Estimated by a model fitted to DFT

## crystalline InGaZnO4, with Ga and Zn ordered in rows, Sn on In's site next to interstitial H
estimated HSE06 results
equilibrium binding energy at the valence band's top: -0.39 eV

## zircon-type ZrSiO4, Y on the Zr sublattice and the S-on-O substitution side by side
estimated HSE06 results
pair binding energy for a Fermi level at mid-gap: 0.06 eV

## m-HfO2, 1NN complex of the Ni_i defect with the W-on-Hf substitution
estimated HSE06 results
neutral-state association energy: 0.48 eV

## diamond cubic silicon, pair made of vanadium at an interstitial site and O at an interstitial site
ML-predicted HSE06 results
E_bind (isolated defects minus complex) for O_i× + vanadium_i•• → (O_i–vanadium_i)••: 0.58 eV

## HfSiO4 (space group I41/amd), substitutional Lu on the Hf site and a single O vacancy side by side
ML-estimated HSE06 results
pair binding energy at total charge -1: 0.1 eV

## α-quartz SiO2 (space group P3221), H at an interstitial site next to an extra Li atom between lattice sites
ML-estimated HSE06 results
complex binding energy, H_i(-1) + Li_i(+1) → H_i–Li_i(0): 1.91 eV

## wurtzite AlN (space group P63mc), substitutional In on the Al sublattice paired with a Zn_Al substitution
ML-predicted HSE06 results
stabilization energy of the pair in In_Al(0) + Zn_Al(0) → In_Al–Zn_Al(0): 0.03 eV

## zinc-blende AlAs, interstitial F in the first coordination shell of an interstitial N atom
ML-estimated HSE06 results
binding energy (Fermi level at the valence band's top): 0.44 eV

## wurtzite GaN, Li at a site normally held by Ga and interstitial Ni side by side
estimated HSE06 results
binding energy associated with Li_Ga(-1) + Ni_i(+2) → Li_Ga–Ni_i(+1): 2.62 eV

## 4H-SiC, 1NN complex of a single In atom replacing Si with a single P atom replacing C
ML-estimated HSE06 results
E_B (neutral): 3.17 eV

## zinc-blende SiGe (space group F-43m), one N atom in place of a host Ge atom and Al occupying one Ge site side by side, an ordered alloy
ML-HSE06 results
binding energy of the complex formed via Al_Ge(-1) + N_Ge(0) → Al_Ge–N_Ge(-1): 0.33 eV

## molybdenite (MoS2) (space group P63/mmc), substitutional N on the S sublattice next to an extra, interstitial Co atom
ML-predicted HSE06 results
charge-neutral pair binding energy: 1.78 eV

## bulk 2H-WSe2, V_Se-Be_i complex
surrogate HSE06 results
binding energy when E_F lies at the conduction band's bottom: 1.91 eV

## bixbyite In2O3, As at a site normally held by O and Li at an interstitial site on neighbouring sites
surrogate HSE06 results
binding energy (positive if they attract) (between neutral defects): 1.28 eV

## zinc-blende ZnSe, complex of a single Sb atom replacing Zn and the V_Zn defect at nearest-neighbour separation
ML-predicted HSE06 results
reaction energy gain for Sb_Zn(+1) + v_Zn(0) → Sb_Zn–v_Zn(+1): 0.39 eV

## wurtzite ZnO (space group P63mc), vacancy on the Zn sublattice and a single La atom replacing Zn side by side
ML-predicted HSE06 results
binding energy of the complex formed via La_Zn(+1) + v_Zn(-2) → La_Zn–v_Zn(-1): 1.47 eV